Estimates for ideal, clean interfaces

Task: estimate the estimated r2SCAN+rVV10 result for Fd-3m YIr2(110) on Pm-3m SrMg(110).
Answer: separation work 2.91 J/m²

Task: estimate the estimated r2SCAN+rVV10 result for the hexagonal Nb$_2$AlC(0001)/fcc Cu(111) interface.
Answer: separation work 4.46 J/m²

Task: estimate the estimated r2SCAN+rVV10 result for the cubic MgAl$_2$O$_4$(110)/tetragonal ZnSnP$_2$(110) interface.
Answer: separation work 1.03 J/m²

Q: What does estimated r2SCAN+rVV10 give for the 1:2 ordered perovskite Ba$_3$MgNb$_2$O$_9$(0001)/monoclinic Nb$_2$O$_5$(100) interface?
A: The separation work is 1.28 J/m².

Q: What does estimated r2SCAN+rVV10 give for the hexagonal Zr(10$\bar{1}$1)/cubic SrF$_2$(110) interface (remark: this method failed a lab check: work of separation)?
A: The separation work is 0.93 J/m².

Q: What does estimated r2SCAN+rVV10 give for the FeSi-type PdGa(110)/tetragonal BaZrN$_2$(001) interface (remark: this method failed a lab check: work of separation)?
A: The separation work is 1.52 J/m².

Task: estimate the estimated r2SCAN+rVV10 result for I4/mmm Gd2BiO2(001) on Fd-3m ZrMo2(100).
Answer: separation work 3.18 J/m²

Q: What does estimated r2SCAN+rVV10 give for the tetragonal LaOF(101)/rhombohedral KTbS$_2$(0001) interface?
A: The separation work is 0.34 J/m².

Q: What does estimated r2SCAN+rVV10 give for the B2 ThTe(111)/full-Heusler Co$_2$FeAl(111) interface?
A: The separation work is 3.81 J/m².

Q: What does estimated r2SCAN+rVV10 give for the scheelite-type CaWO$_4$(112)/cubic CdF$_2$(111) interface?
A: The separation work is 1.12 J/m².

Task: estimate the estimated r2SCAN+rVV10 result for the cubic FeCo(110)/tetragonal SrGa$_4$(112) interface.
Answer: separation work 2.67 J/m²

Task: estimate the estimated r2SCAN+rVV10 result for the face-centered cubic Pt(110)/trigonal Pr$_2$O$_3$(01$\bar{1}$1) interface (remark: this method failed a lab check: work of separation).
Answer: separation work 1.99 J/m²

Q: What does estimated r2SCAN+rVV10 give for the orthorhombic ZrTe$_5$(010)/orthorhombic Ag$_3$PSe$_4$(010) interface (remark: this method failed a lab check: work of separation)?
A: The separation work is 0.28 J/m².

Task: estimate the estimated r2SCAN+rVV10 result for the cubic Ge(100)/tetragonal LaCuOSe(101) interface.
Answer: separation work 0.98 J/m²

Q: What does estimated r2SCAN+rVV10 give for P63/mmc Os(10-10) on Pnma CaH2(001) (remark: this method failed a lab check: work of separation)?
A: The separation work is 1.91 J/m².

Q: What does estimated r2SCAN+rVV10 give for Cd(0001) on top of rock salt-structured TiC(110) (remark: this method has passed no lab check, and failed one on pairs that react)?
A: The ideal work of separation (W$_{sep}$) is 2.13 J/m².

Task: estimate the estimated r2SCAN+rVV10 result for I4/mcm Fe2B(001) on Im-3m Li(110).
Answer: separation work 2.6 J/m²

Task: estimate the estimated r2SCAN+rVV10 result for the tetragonal Hf$_2$Ge(112)/trigonal SrSb$_2$O$_6$(11$\bar{2}$0) interface (remark: this method failed a lab check: work of separation).
Answer: separation work 4.3 J/m²

Task: estimate the estimated r2SCAN+rVV10 result for the ε-Ni$_3$N(10$\bar{1}$1)/cubic YZn(111) interface.
Answer: separation work 4.17 J/m²

Q: What does estimated r2SCAN+rVV10 give for the cubic CoGa(110)/cubic HfO$_2$(111) interface (remark: this method failed a lab check: work of separation)?
A: The separation work is 0.65 J/m².

Task: estimate the estimated r2SCAN+rVV10 result for the marcasite-type NiSb$_2$(010)/orthorhombic Sr$_2$Ge(100) interface (remark: this method failed a lab check: work of separation).
Answer: separation work 1.5 J/m²

Task: estimate the estimated r2SCAN+rVV10 result for the B2 SmRh(110)/hexagonal Pt$_2$B(0001) interface.
Answer: separation work 3.4 J/m²

Task: estimate the estimated r2SCAN+rVV10 result for the cubic TiN(100)/chalcopyrite MgGeAs$_2$(001) interface (remark: this method failed a lab check: work of separation).
Answer: separation work 1.03 J/m²

Task: estimate the estimated r2SCAN+rVV10 result for the hexagonal TaSi$_2$(10$\bar{1}$0)/hcp Er(0001) interface.
Answer: separation work 3.57 J/m²

Task: estimate the estimated r2SCAN+rVV10 result for Pt(111) on top of anti-CdI2-structured Nb$_2$C(01$\bar{1}$2) (remark: this method has passed no lab check, and failed one on pairs that react).
Answer: ideal work of separation (W$_{sep}$) 4.7 J/m²

Q: What does estimated r2SCAN+rVV10 give for the orthorhombic perovskite SrNbO$_3$(010)/tetragonal BaZrN$_2$(001) interface (remark: this method failed a lab check: work of separation)?
A: The separation work is 3.18 J/m².

Q: What does estimated r2SCAN+rVV10 give for RuAl(110) on Al2SiO5(001) (andalusite structure) (remark: this method failed a lab check: a work of adhesion's change between two substrates)?
A: The ideal work of separation (W$_{sep}$) is 1.19 J/m².

Task: estimate the estimated r2SCAN+rVV10 result for Cd(0001) on top of scheelite-structured CaMoO$_4$(001) (remark: this method failed a lab check: a work of adhesion's change between two substrates).
Answer: ideal work of separation (W$_{sep}$) 0.38 J/m²

Q: What does estimated r2SCAN+rVV10 give for P-62m Pt2Ge(10-10) on Pnma Co2Si(100)?
A: The separation work is 4.44 J/m².

Q: What does estimated r2SCAN+rVV10 give for the orthorhombic Cu$_2$SnTe$_3$(010)/cubic HfPdSn(110) interface (remark: this method failed a lab check: work of separation)?
A: The separation work is 2.15 J/m².

Task: estimate the estimated r2SCAN+rVV10 result for Re(0001) on Bi2O3(−101) (bismite structure) (remark: this method failed a lab check: a work of adhesion's change between two substrates).
Answer: ideal work of separation (W$_{sep}$) 1.59 J/m²

Q: What does estimated r2SCAN+rVV10 give for I4/mmm In(101) on P-3m1 HfSe2(0001) (remark: this method failed a lab check: work of separation)?
A: The separation work is 0.44 J/m².